According to ML-hybrid DFT (HSE06), orthorhombic InMg15O48Si16 (Cmm2) has a predicted E_gap of 1.73 eV.
At the ML-DFT (r2SCAN) level, NbNi6Cu5 (P2/m) shows a plasma energy of 3.34 eV.
According to ML-DD-RSH-CAM, F incorporated on the S sublattice in tetragonal Cu2GeHgS4 (I-42m) (remark: further charges may be stable) has a charge-state transition level (0/−) referenced to the VBM of 1.53 eV.
According to ML-r2SCAN+rVV10, amorphous Ca48La34B18 oxynitride with 54% N (remark: a learned potential made the glass) has a per-atom formation energy of -2.10 eV per atom.
According to ML-r2SCAN+rVV10, a monoclinic PTe3Zr3(1 0 -2) slab (P2_1/m) has a surface energy γ of 0.57 J m⁻².
According to ML-r2SCAN+rVV10 with HSE06 band edges, P4/nmm LaOBr(001) on Pnma La2TiO5(010) has a ΔE_v (LaOBr relative to La2TiO5) of -1.58 eV.
According to ML-r2SCAN+rVV10, rhombohedral Cl12RbTaZr3 (R-3) has a K_0 of 21.1 GPa.
At the ML-r2SCAN+rVV10 level, I-4 ZnAl2Te4(100) on Fddd Sc2S3(001), fit 2 (remark: this method failed a lab check) shows a work of separation of 0.19 J m⁻².
At the ML-r2SCAN+rVV10 with HSE06 band edges level, 1L-TiS3 on a VSe2 electrode (remark: this method failed a lab check) shows an n-type barrier height of 0.55 eV.
At the ML-r2SCAN+rVV10 level, CuPN2(101) grown on HfSiO4(110) (remark: this method failed a lab check) shows a work of separation of 1.07 J m⁻².
At the ML-DFT (r2SCAN) level, a triclinic F18HIK6Zn4(1 0 1) slab (P-1) shows a surface energy γ of 0.31 J m⁻².
At the ML-hybrid DFT (HSE06) level, orthorhombic Ge2O7Sr3 (Pbam) shows a G-modulus of 74 GPa.
According to ML-DFT (r2SCAN), amorphous Ni0.39Co0.34Si0.27 (remark: a learned potential made the glass) has a density ρ of 7.72 g/cc.
At the ML-r2SCAN+rVV10 level, an orthorhombic CoF6OPZn(1 1 0) slab (Imma) shows an ionization energy of 6.46 eV.
At the ML-DFT (r2SCAN) level, rhombohedral Sb2SnTe4 (R-3m) shows an optical dielectric constant calculated with r2SCAN of 31.7.
At the ML-DFT (r2SCAN) level, Sc4Se3SCl4 (P21/m) shows a hole mass of 0.89 m0.
According to ML-r2SCAN+rVV10, 1L-MoSe2 on a Pb(111) electrode has an unrelaxed W_sep of 0.43 J m⁻².
According to ML-DFT (r2SCAN), Zn12Co3Cu11Ag3Mo (P3m1) has a predicted E_gap of 0.00 eV.
According to ML-HSE06 + SOC, the AlAs/In0.625Ga0.375As0.1875P0.8125 interface, (001) orientation, at the in-plane lattice constant of AlAs0.9375P0.0625 (remark: this method failed a lab check) has a ΔE_c (In0.625Ga0.375As0.1875P0.8125 relative to AlAs) of -0.21 eV.
According to ML-DFT (r2SCAN), a neutral vacancy on the Sc sublattice in trigonal CdScSn (P3m1) (scandium-rich environment) has a formation energy E_f of 1.39 eV.
According to ML-r2SCAN with hybrid band edges, amorphous Sc0.7La0.3O1.5 on 4H-SiC (remark: a learned potential made the glass; this method failed a lab check) has a conduction-band offset ΔE_c (Sc0.7La0.3O1.5 minus 4H-SiC) of 0.43 eV.
According to ML-G0W0 with spin-orbit coupling, rhombohedral Ge15Mg16O48Sn (R3) has a predicted E_gap of 5.99 eV.
At the ML-DFT (r2SCAN) level, tetragonal Fe4LuP2 (P4_2/mnm) shows a formation energy of -0.61 eV per atom.
At the ML-DFT-PBEsol level, orthorhombic HoNiTb (Pnma) (remark: 4f levels left out) shows a predicted E_gap of 0.00 eV.
According to ML-hybrid DFT (HSE06), monoclinic BaMgO2 (C2/m) has an electronic dielectric constant of 3.27.
According to ML-r2SCAN+rVV10 with HSE06 band edges, Fm-3m LaTe(100) on Fm-3m K2Se(110) (remark: this method failed a lab check) has an n-type barrier height of 0.25 eV.
According to ML-r2SCAN+rVV10 with HSE06 band edges, monolayer PtTe2 on ZrTe2 (remark: this method failed a lab check) has an n-type barrier height of 0.88 eV.
At the ML-r2SCAN+rVV10 level, amorphous Mg0.55Hf0.26Si0.19O1.45 (remark: a learned potential made the glass) shows a per-atom formation energy of -3.21 eV per atom.
According to ML-r2SCAN+rVV10 with HSE06 band edges, BaHfN2(001) with a CoAl2O4(100) overlayer has a ΔE_v (CoAl2O4 relative to BaHfN2) of -2.26 eV.
According to ML-r2SCAN+rVV10 with HSE06 band edges, RbHoSe2(10-14) with a ZnP2(001) overlayer (remark: 4f levels left out) has a ΔE_v (ZnP2 relative to RbHoSe2) of 0.41 eV.
According to ML-r2SCAN+rVV10, orthorhombic HfSe4Sn (Cmc2_1) has a directionally averaged lattice thermal conductivity κ_l at 300 K for a monoisotopic composition (Peierls–Boltzmann equation, r2SCAN) of 3.7 W m⁻¹ K⁻¹.
At the ML-DFT (r2SCAN) level, TaNb3B4O16 (Pna21) shows an average linear thermal expansivity at T = 300 K of 3.3 ppm/°C.